Properties predicted by machine learning for possibly hypothetical materials (not first-principles results):

With ML-r2SCAN meta-GGA, we obtain for CaPd2Si2 (Fddd) a plasma frequency of 4.35 eV.

With ML-r2SCAN+rVV10, we obtain for Y5Bi4Te (#87) a plasma frequency of 3.20 eV.

Calculations on Y2Rh3Ir2P4 (#69) with ML-r2SCAN meta-GGA yield a plasma frequency of 2.88 eV.

Calculations on VZnMg (#129) with ML-r2SCAN meta-GGA yield a plasma frequency of 4.30 eV.

Calculations on YScCTe (#186) with ML-r2SCAN meta-GGA yield a plasma frequency of 1.92 eV.

With ML-r2SCAN, from the Fermi surface, we obtain for TiMnFe (#74) a mean plasma frequency of 3.63 eV.

Calculations on FePd6Zn2 (P42/mnm) with ML-r2SCAN meta-GGA yield a plasma frequency of 4.39 eV.

Calculations on Be16Al4CoNi3Sn4Ru (#215) with ML-r2SCAN meta-GGA yield a plasma energy in r2SCAN of 3.40 eV.

Calculations on YMn3In2 (#189) with ML-r2SCAN meta-GGA yield a plasma frequency of 2.33 eV.

With ML-r2SCAN meta-GGA, we obtain for TaCa2 (#123) a plasma frequency of 3.09 eV.

With ML-r2SCAN meta-GGA, we obtain for Zr4RhTe (P21/m) a plasma frequency of 2.62 eV.

With ML-r2SCAN meta-GGA, we obtain for HfUPdRu (#1) a plasma frequency of 2.14 eV.

With ML-r2SCAN+rVV10, we obtain for Al30Pd2Ru5Au3 (#193) a plasma frequency of 2.72 eV.

Calculations on La6Y8Si4Pd3Ru2 (#11) with ML-r2SCAN meta-GGA yield a plasma frequency of 1.54 eV.

With ML-r2SCAN meta-GGA, we obtain for Ru2CrGe (P42/mmc) a plasma frequency of 2.71 eV.

Calculations on Sc2Pd3Si5 (#72) with ML-r2SCAN meta-GGA yield a plasma frequency of 3.04 eV.